Estimates for ideal, clean interfaces

At the ML-r2SCAN+rVV10 level, I4/mmm TiGa3(112) on Fd-3m LaRu2(110) shows an interface separation energy of 3.29 J/m^2.
At the ML-r2SCAN+rVV10 level, Pnma IrGe(001) on P212121 Rb2S5(001) (remark: this method failed a lab check: work of separation) shows an interface separation energy of 0.93 J/m^2.
According to ML-r2SCAN+rVV10, I4/mmm NbPd₃(001) on R-3m Ti₈C₅(01-12) has an interface separation energy of 3.8 J/m^2.
According to ML-r2SCAN+rVV10, Fm-3m Li₂S(110) on Pnnm RuP₂(101) has an interface separation energy of 0.92 J/m^2.
According to ML-r2SCAN+rVV10, Pm-3m K₃AuO(110) on I-42d CuAlTe₂(110) has an interface separation energy of 0.76 J/m^2.
At the ML-r2SCAN+rVV10 level, Au(001) on ZrO2(110) (polar orthorhombic hafnia structure) (remark: this method failed a lab check: a work of adhesion's change between two substrates) shows a work of interfacial separation per unit area of 1.04 J/m^2.
At the ML-r2SCAN+rVV10 level, CoAl(110) on W5Si3(101) (W5Si3 structure) (remark: this method has passed no lab check, and failed one on pairs that react) shows a work of interfacial separation per unit area of 3.99 J/m^2.
At the ML-r2SCAN+rVV10 level, Fd-3m LuIr₂(100) on Ibam Ti₆Ge₅(010) shows an interface separation energy of 3.88 J/m^2.
At the ML-r2SCAN+rVV10 level, I4/mmm In(001) on R-3m Sr₂NBr(0001) (remark: this method failed a lab check: work of separation) shows an interface separation energy of 0.26 J/m^2.
At the ML-r2SCAN+rVV10 level, R-3m MgCN2(11-20) on Pna21 MgSiN2(010) shows an interface separation energy of 1.25 J/m^2.
According to ML-r2SCAN+rVV10, P6₃/mmc Zn(0001) on Fm-3m LiBr(100) (remark: this method failed a lab check: work of separation) has an interface separation energy of 0.32 J/m^2.
At the ML-r2SCAN+rVV10 level, I4/mcm Zr₂Ni(101) on P6₃mc AlN(10-10) (remark: this method failed a lab check: work of separation) shows an interface separation energy of 3 J/m^2.
According to ML-r2SCAN+rVV10, Pnnm CuSe2(010) on P-3m1 SnS2(0001) (remark: this method failed a lab check: work of separation) has an interface separation energy of 0.25 J/m^2.
According to ML-r2SCAN+rVV10, Pm-3n V₃Si(110) on Pm-3m TiIr₃(110) has an interface separation energy of 7.08 J/m^2.
According to ML-r2SCAN+rVV10, Pm-3m FeCo(110) on Cmcm ZrSi(010) has an interface separation energy of 3.89 J/m^2.
According to ML-r2SCAN+rVV10, P4mm BaTiO₃(100) on F-43m GaP(100) has an interface separation energy of 1.34 J/m^2.
At the ML-r2SCAN+rVV10 level, I4/mmm Pt2Si(100) on P4/mmm FePd(001) shows an interface separation energy of 3.75 J/m^2.
At the ML-r2SCAN+rVV10 level, Fd-3m YPt₂(110) on Fm-3m HfB₁₂(100) shows an interface separation energy of 3.57 J/m^2.
According to ML-r2SCAN+rVV10, P6₃/mmc NiSb(10-10) on I-42d CuGaS₂(110) (remark: this method failed a lab check: work of separation) has an interface separation energy of 0.88 J/m^2.
According to ML-r2SCAN+rVV10, Fm-3m ThSe(100) on R-3m PtCoO₂(0001) has an interface separation energy of 4.83 J/m^2.
According to ML-r2SCAN+rVV10, P-421c Pd4S(001) on Fm-3m Ca(110) has an interface separation energy of 3.36 J/m^2.
According to ML-r2SCAN+rVV10, Pbcm PbO(100) on F-43m ZrCoBi(110) has an interface separation energy of 0.54 J/m^2.
According to ML-r2SCAN+rVV10, Pm-3m ZrRh₃(110) on P4₂/nmc Nb₄O₅(100) has an interface separation energy of 4.26 J/m^2.
According to ML-r2SCAN+rVV10, P6₃/mmc Ti(10-10) on Fm-3m LaBi(100) has an interface separation energy of 2.13 J/m^2.
At the ML-r2SCAN+rVV10 level, Cmcm CrB(010) on P4₂/mnm ZnF₂(110) (remark: this method failed a lab check: work of separation) shows an interface separation energy of 1.48 J/m^2.
According to ML-r2SCAN+rVV10, P6/mmm BaAg₅(10-10) on Cmcm CrB(010) has an interface separation energy of 1.99 J/m^2.
According to ML-r2SCAN+rVV10, Pm-3m TiIr₃(110) on Pnma Ca₃SiO(001) (remark: this method failed a lab check: work of separation) has an interface separation energy of 2.71 J/m^2.
At the ML-r2SCAN+rVV10 level, I4/mmm Ba₃In₂O₆(001) on P-3m1 La₂O₂S(01-11) shows an interface separation energy of 0.57 J/m^2.
At the ML-r2SCAN+rVV10 level, P-3m1 TiSe₂(0001) on I4₁/amd ScVO₄(100) (remark: this method failed a lab check: work of separation) shows an interface separation energy of 0.32 J/m^2.
According to ML-r2SCAN+rVV10, Pmc2₁ ScAlN₂(110) [wurtzite (10-10)] on R-3m SrCN₂(01-12) has an interface separation energy of 1.26 J/m^2.
According to ML-r2SCAN+rVV10, Pnma SrNbO₃(010) on Fm-3m YN(100) (remark: this method failed a lab check: work of separation) has an interface separation energy of 1.88 J/m^2.
According to ML-r2SCAN+rVV10, P6/mmm BaAg₅(11-21) on P4/nmm HfSiS(001) has an interface separation energy of 0.77 J/m^2.